## CaLaHfN3(001) slab (space group P4_2/mmc, #131)
ML-DFT-r2SCAN results
γ_surf: 0.94 J m⁻²

## In (101)/rhombohedral trifluoride-type AlF3 (01−12)
ML-r2SCAN+rVV10 with HSE06 band edges results
n-SBH: 1.40 eV

## Pr15Y10C6N4Cl45(0001) slab (space group P3, #143)
ML-r2SCAN+D4 results
remark: 4f levels left out
VBM depth below vacuum: 4.97 eV

## ZnS (110) [F-43m]/BaSrTi2O6 (110) [I4mm] [perovskite (100)] heterojunction
ML-r2SCAN+rVV10 with HSE06 band edges results
valence-band edge of ZnS above that of BaSrTi2O6: 1.32 eV

## C in Co at 800 K
ML-DFT-r2SCAN results
Gibbs energy of GB segregation: -0.65 eV

## AgBiNiWO6 (space group P2_1, #4)
ML-r2SCANh results
heat of formation: -1.55 eV per atom

## Zn13Si3Ag6Se20S2 (space group P1, #1)
ML-r2SCAN+rVV10 results
rigidity modulus: 22.1 GPa

## ZrH7C7Cl3O6 (space group Pm, #6), carbon self-interstitial, growth conditions giving the lowest defect formation energy
ML-r2SCAN with HSE06 band edges results
remark: further charges may be stable
defect formation energy with EF halfway between the VBM and CBM: 3.22 eV